Surrogate-model predictions

monoclinic HfO$_2$, Y dopant on a Hf site neighboring a Ni dopant on a Hf site (Y$_{\mathrm{Hf}}$–Ni$_{\mathrm{Hf}}$); ML-DFT-HSE06 (remark: shallow levels aren't counted); acceptor ionization energy (0/1−) 1.02 eV
beta-Ga$_2$O$_3$, N dopant on an O site neighboring an As dopant on an O site (N$_{\mathrm{O}}$–As$_{\mathrm{O}}$); ML-DFT-HSE06 (remark: shallow levels aren't counted); ε(0/2−) − E$_v$ 3.43 eV
θ-Al$_2$O$_3$, interstitial Sb (Sb$_{\mathrm{i}}$) diffusion, charge state +3; estimated DFT-r2SCAN; migration barrier 1.44 eV
α-quartz SiO2 in P3221, Sr on Si's site next to a vacancy of Si; estimated DFT-HSE06 (remark: shallow levels aren't counted); ε(1+/0) − E$_v$ 1.27 eV
4H-SiC, N interstitial neighboring a Pd dopant on a Si site (N$_{\mathrm{i}}$–Pd$_{\mathrm{Si}}$); estimated DFT-HSE06; binding energy E$_b$ (positive = bound) for Pd$_{\mathrm{Si}}^{0}$ + N$_{\mathrm{i}}^{1+}$ → (Pd$_{\mathrm{Si}}$-N$_{\mathrm{i}}$)$^{1+}$ 1.34 eV
HfSiO4 in I41/amd, Na on Hf's site next to Na on Hf's site; surrogate DFT-HSE06; binding energy E$_b$ (positive = bound) for neutral pair from neutral constituents 1.11 eV
zincblende BAs, H interstitial neighboring a Sb dopant on a B site (H$_{\mathrm{i}}$–Sb$_{\mathrm{B}}$); surrogate DFT-HSE06; binding energy E$_b$ (positive = bound) for neutral pair from neutral constituents 1.46 eV
monoclinic ZnGaInO$_4$ in P2/m, Co interstitial neighboring a Sn dopant on a Ga site (Co$_{\mathrm{i}}$–Sn$_{\mathrm{Ga}}$), atomically ordered alloy; estimated DFT-HSE06; binding energy E$_b$ (positive = bound) for Fermi level at the conduction band minimum -0.42 eV
wurtzite GaN, interstitial W (W$_{\mathrm{i}}$) diffusion, charge state +1; estimated DFT-r2SCAN; migration barrier 1.13 eV
2H-WS2 in P63/mmc, Cl on S's site next to Sr on W's site; surrogate DFT-HSE06 (remark: shallow levels aren't counted); ε(1+/0) − E$_v$ 0.06 eV
c-In$_2$O$_3$, Fe interstitial neighboring an In monovacancy (Fe$_{\mathrm{i}}$–V$_{\mathrm{In}}$); ML-predicted DFT-HSE06; binding energy E$_b$ (positive = bound) for V$_{\mathrm{In}}^{0}$ + Fe$_{\mathrm{i}}^{2+}$ → (V$_{\mathrm{In}}$-Fe$_{\mathrm{i}}$)$^{2+}$ 2.45 eV
zinc-blende GaAs in F-43m, Zr on Ga's site next to interstitial K; ML-predicted DFT-HSE06; binding energy E$_b$ (positive = bound) for Zr$_{\mathrm{Ga}}^{1+}$ + K$_{\mathrm{i}}^{1+}$ + 2 e⁻ → (Zr$_{\mathrm{Ga}}$-K$_{\mathrm{i}}$)$^{0}$ -0.03 eV
beta-Si$_3$N$_4$ in P6$_3$/m, Ga dopant on a Si site neighboring a Ca dopant on a Si site (Ga$_{\mathrm{Si}}$–Ca$_{\mathrm{Si}}$); ML-DFT-HSE06 (remark: shallow levels aren't counted); ε(2−/3−) − E$_v$ 2.72 eV
wurtzite ZnO in P6$_3$mc, K interstitial neighboring a Si dopant on a Zn site (K$_{\mathrm{i}}$–Si$_{\mathrm{Zn}}$); surrogate DFT-HSE06; binding energy E$_b$ (positive = bound) for neutral pair from neutral constituents -1.01 eV
diamond (C), Be interstitial neighboring substitutional Lu (Be$_{\mathrm{i}}$–Lu$_{\mathrm{C}}$); ML-DFT-HSE06 (remark: shallow levels aren't counted); ε(1+/0) − E$_v$ 2.07 eV
zinc-blende InP in F-43m, Hf on In's site next to interstitial H; surrogate DFT-HSE06; binding energy E$_b$ (positive = bound) for Hf$_{\mathrm{In}}^{1+}$ + H$_{\mathrm{i}}^{1+}$ → (Hf$_{\mathrm{In}}$-H$_{\mathrm{i}}$)$^{2+}$ -0.25 eV
baddeleyite (ZrO$_2$), O self-interstitial neighboring a Sr dopant on a Zr site (O$_{\mathrm{i}}$–Sr$_{\mathrm{Zr}}$); ML-estimated DFT-HSE06 (remark: shallow levels aren't counted); ε(2−/4−) − E$_v$ 2.86 eV
wurtzite BeO, Y dopant on a Be site neighboring a Li dopant on a Be site (Y$_{\mathrm{Be}}$–Li$_{\mathrm{Be}}$); surrogate DFT-HSE06; binding energy E$_b$ (positive = bound) for Li$_{\mathrm{Be}}^{0}$ + Y$_{\mathrm{Be}}^{1+}$ → (Li$_{\mathrm{Be}}$-Y$_{\mathrm{Be}}$)$^{1+}$ 0.65 eV
zircon-type ZrSiO$_4$, vacancy-mediated C diffusion on the O sublattice, charge state +2; ML-DFT-r2SCAN; migration barrier 2.33 eV
garnet Al$_5$Y$_3$O$_{12}$, interstitial Se (Se$_{\mathrm{i}}$) diffusion, charge state +6; ML-predicted DFT-HSE06; migration barrier 2.13 eV
h-BN, Cr interstitial neighboring a Si dopant on a B site (Cr$_{\mathrm{i}}$–Si$_{\mathrm{B}}$); ML-predicted DFT-HSE06 (remark: shallow levels aren't counted); ε(3+/2+) − E$_v$ 0.71 eV
C54 TiSi$_2$, vacancy-mediated Zr diffusion on the Si sublattice; ML-estimated DFT-r2SCAN; migration barrier 1.56 eV
wurtzite AlN, Si dopant on an Al site neighboring a Mn dopant on an Al site (Si$_{\mathrm{Al}}$–Mn$_{\mathrm{Al}}$); ML-DFT-HSE06 (remark: shallow levels aren't counted); ε(3+/2+) − E$_v$ 0.03 eV
CuAu-I ordered InGaAs2 in P-4m2, Mg on In's site next to N on As's site, an ordered alloy; ML-DFT-HSE06; binding energy E$_b$ (positive = bound) for Mg$_{\mathrm{In}}^{1-}$ + N$_{\mathrm{As}}^{0}$ → (Mg$_{\mathrm{In}}$-N$_{\mathrm{As}}$)$^{1-}$ 0.43 eV
c-Si, Cr interstitial neighboring substitutional P (Cr$_{\mathrm{i}}$–P$_{\mathrm{Si}}$); surrogate DFT-HSE06 (remark: shallow levels aren't counted); ε(2+/1+) − E$_v$ 0.57 eV
bixbyite Sc$_2$O$_3$, Zn dopant on a Sc site neighboring a Lu dopant on a Sc site (Zn$_{\mathrm{Sc}}$–Lu$_{\mathrm{Sc}}$); surrogate DFT-HSE06 (remark: shallow levels aren't counted); ε(1+/0) − E$_v$ 0.81 eV
diamond-cubic Ge, vacancy-mediated Hf diffusion on the Ge sublattice, charge state -1; ML-predicted DFT-r2SCAN; migration barrier 1.61 eV
zincblende GaP, Se dopant on a P site neighboring a Sc dopant on a Ga site (Se$_{\mathrm{P}}$–Sc$_{\mathrm{Ga}}$); estimated DFT-HSE06; binding energy E$_b$ (positive = bound) for neutral pair from neutral constituents 0.15 eV
rutile GeO$_2$, O monovacancy neighboring a S dopant on an O site (V$_{\mathrm{O}}$–S$_{\mathrm{O}}$); ML-estimated DFT-HSE06; binding energy E$_b$ (positive = bound) for S$_{\mathrm{O}}^{0}$ + V$_{\mathrm{O}}^{0}$ → (S$_{\mathrm{O}}$-V$_{\mathrm{O}}$)$^{0}$ 0.51 eV
Al in Fm-3m, O migration by the vacancy mechanism, fcc, on Al's site, paired with a vacancy of Al; surrogate DFT-r2SCAN; migration barrier 0.78 eV
zincblende GaSb in F-43m, F dopant on a Sb site neighboring a Ca dopant on a Ga site (F$_{\mathrm{Sb}}$–Ca$_{\mathrm{Ga}}$); ML-estimated DFT-HSE06; binding energy E$_b$ (positive = bound) for Ca$_{\mathrm{Ga}}^{1-}$ + F$_{\mathrm{Sb}}^{2+}$ → (Ca$_{\mathrm{Ga}}$-F$_{\mathrm{Sb}}$)$^{1+}$ 1.6 eV
zincblende CdTe, vacancy-mediated Ca diffusion on the Cd sublattice, charge state -2; ML-estimated DFT-r2SCAN; migration barrier 1.29 eV